Formula	Symmetry	System	Method	Remark	Result
Ba0.5Sr0.5Zr0.25Hf0.75O3/LaScO3 on KNbO3(001)	-	-	an ML model of a dielectric-dependent hybrid with spin–orbit coupling	this method failed a lab check	electron barrier from the first layer into the second 0.9 eV
ScTaO₄	P2/c	Ti(Ta) center	an ML model of the study of a defect (r²SCAN, against HSE06's band edges)	further charges may be stable	defect's formation energy in mid-gap, under the growth that favours it 0.0 eV
interface between VNi₂Ga and 3C-SiC(110)	-	-	ML-r²SCAN	-	interface energy 1.9 J/m²
orthorhombic InBr(110) deposited on α-Li₂O(111)	-	-	ML-r²SCAN+rVV10	this method failed a lab check	work of separation 0.4 J/m²
SrAcScO₄	P-42₁m	-	ML-r²SCAN	-	static dielectric constant 28
interface between Co₂Si and Ge(100)	-	-	ML-r²SCAN with HSE06 band edges	this method failed a lab check	electron barrier 0.6 eV
MgSO4	Cmcm	Li on Mg's site	ML-HSE06	further charges may be stable	transition level above valence band (0/-1) 0.7 eV
BeGeO₃	Pmma	-	ML-r²SCAN	-	electron effective mass 0.4 m_e
V5Rh2Cu	I4/mmm	-	ML-r²SCAN	-	plasma frequency 3.5 eV
interface between W₅Si₃ and Si(110), with segregated As	-	-	ML-r²SCAN with HSE06 band edges	this method failed a lab check	electron barrier 0.4 eV
rutile-type CoF₂(101) deposited on hexagonal Hf(10-11)	-	-	ML-r²SCAN+rVV10	this method failed a lab check	work of separation 3.2 J/m²
Ba₃Nb₂O₈	R-3m	-	ML-r²SCANh	without LO-TO splitting	highest zone-center phonon 865 cm-1
AuAlSe2	Ibam	N on Se's site	ML-r²SCAN+rVV10 with HSE06 band edges	further charges may be stable	transition level above valence band (0/-1) 0.3 eV
LiScS₂	R-3m	F(S) center	an ML model of the study of a defect (r²SCAN+rVV10, against HSE06's band edges, with one trapped carrier's self-interaction removed)	further charges may be stable	defect's formation energy in mid-gap, under the growth that favours it 0.0 eV
Si₀.₇₁₈₇₅Ge₀.₂₈₁₂₅/Si₀.₃₇₅Ge₀.₆₂₅ grown on Zn₀.₈₇₅Cd₀.₁₂₅Se(001)	-	-	ML-HSE06 with spin–orbit coupling	this method failed a lab check	hole barrier from the first layer into the second -0.2 eV
tetragonal MnIr(112) deposited on trigonal BaMg₂As₂(0001)	-	-	ML-r²SCAN+rVV10	this method failed a lab check	work of separation 2.4 J/m²
R3m InSe(0001) on R-3m Ba3As2O8(0001)	-	-	ML-r²SCAN+rVV10 with HSE06 band edges	-	valence offset (film less substrate) 0.4 eV
Ba5FeO6	C2/m	Ba migration by the vacancy mechanism, charge: 2, path: the easiest	ML-HSE06 on a learned potential's paths	-	migration barrier 1.1 eV
GaAs3O9	C2/c	-	ML-HSE06	-	predicted band gap 4.7 eV
Ca5NbN5	Pbcm	Ca migration by the vacancy mechanism, charge: 2, path: the easiest	ML-r²SCAN on a learned potential's paths	-	migration barrier 1.0 eV
Gd₈AgGa₇O₂₄	P2₁/m	-	ML-r²SCAN	-	electronic permittivity by r2SCAN 5.5
Tl₂Te	Fm-3m	(111)-oriented surface, from the bulk band edges	ML-HSE06	-	ionization potential 3.8 eV
ordered MgSe₀.₂S₀.₈	R3m	S(Mg) center	ML-HSE06	further charges may be stable	transition level above valence band (0/-1) 2.0 eV
glassy Zn₀.₅In₀.₂₉Ga₀.₁₃Nb₀.₀₈O₁.₃₃	-	-	ML-r²SCAN+rVV10	a learned potential made the glass	formation energy -1.8 eV/atom